## P63/mmc Nb2AlC(0001) on Pm-3m KMgF3(100)
ML-r²SCAN+rVV10 results
remark: this method failed a lab check
work of interfacial separation: 0.79 J m-2

## MgCd3O4 in P-43m, (210) surface
ML-r²SCAN results
surface energy γ: 1.28 J m-2

## Ge/GaAs0.6875Sb0.3125 on GaAs(001)
ML-HSE06 + SOC results
remark: this method failed a lab check
Ec(GaAs0.6875Sb0.3125) - Ec(Ge): 0.05 eV

## Ca2AuGaN in P21/m
ML-HSE06 results
predicted electronic band gap: 0.00 eV